Estimates for ideal, clean interfaces

| formula | theory | remark | work per unit area to separate the interface into two free surfaces [J/m^2] |
|---|---|---|---|
| F-43m GaAs(100) on R-3m CuAlO2(01-12) | ML-predicted r2SCAN+rVV10 | - | 0.79 |
| cubic BeS (110)/tetragonal CaZnF₄ (101) stack | ML-predicted r2SCAN+rVV10 | - | 1.52 |
| tetragonal In (110)/orthorhombic GeAsSe (001) stack | ML-predicted r2SCAN+rVV10 | this method failed a lab check: work of separation | 0.38 |
| rhombohedral Ca₂Pt₃O₈ (0001)/rhombohedral RbDyO₂ (0001) stack | ML-predicted r2SCAN+rVV10 | - | 1.01 |
| hexagonal Ti (101̄1)/cubic CaSe (100) stack | ML-predicted r2SCAN+rVV10 | this method failed a lab check: work of separation | 1.23 |
| cubic HfW₂ (111)/cubic Cu (100) stack | ML-predicted r2SCAN+rVV10 | - | 4.22 |
| P63/mmc Ti(10-11) on R-3m KErS2(0001) | ML-predicted r2SCAN+rVV10 | this method failed a lab check: work of separation | 0.43 |
| TiO₂ (112) (I4₁/amd)/cubic HoN (100) stack | ML-predicted r2SCAN+rVV10 | - | 0.89 |
| P6/mmm YGa2(0001) on F-43m BeTe(111)A | ML-predicted r2SCAN+rVV10 | this method failed a lab check: work of separation | 2.33 |
| tetragonal ZrH₂ (101)/orthorhombic SrNbO₃ (010) stack | ML-predicted r2SCAN+rVV10 | - | 1.92 |
| hexagonal PtSn (101̄1)/cubic PrCd (110) stack | ML-predicted r2SCAN+rVV10 | - | 2.73 |
| rhombohedral Ni₃S₂ (011̄2)/monoclinic ZrTe₃ (001) stack | ML-predicted r2SCAN+rVV10 | - | 1.2 |
| I4/mmm TiH2(101) on I-42d ZnGeAs2(110) | ML-predicted r2SCAN+rVV10 | this method failed a lab check: work of separation | 1.22 |
| rhombohedral Ge₄As₂Te₇ (0001)/tetragonal XeF₂ (101) stack | ML-predicted r2SCAN+rVV10 | - | 0.22 |
| orthorhombic Ru₂Si (010)/W (110) (Pm3̄n) stack | ML-predicted r2SCAN+rVV10 | - | 5.35 |
| P213 PtAl(111) on P213 PdGa(111) | ML-predicted r2SCAN+rVV10 | - | 3.74 |